Surrogate-model predictions

We ran ML-HSE06 on Se on O's site next to interstitial Hf in monoclinic HfO2 [P21/c] (remark: shallow levels aren't counted) and found that its +3/+2 thermodynamic level (from VBM) is 3.67 eV.